% Na4Si2HgS7: ML-estimated band gap = 3.14 eV
Regarding CaSn9Pt2, its ML-estimated characteristic Debye temperature is 192 kelvin.
Assume the ML-estimated bandgap of Sr0.7Pb0.3Zn2O2 is 0.64 electron volts.
For comparison, Na2Hf3OF12 has an ML-estimated volume per atom of 11.7 Å³.
The ML-estimated highest zone-centre phonon frequency of CuGa0.2In0.8Te2 is 190 cm⁻¹.
Under ambient conditions, Ba0.92Ni4Sb2.77Sn9.23 has an ML-estimated shear modulus μ of 40.5 GPa.
Ba6Zn10Te12Sn3Se10 has an ML-estimated fundamental band gap of 1.22 eV at room temperature.
Subject: Pt0.88Fe0.12 ML-estimated elastic constant C11
Hi, the value is 330 GPa.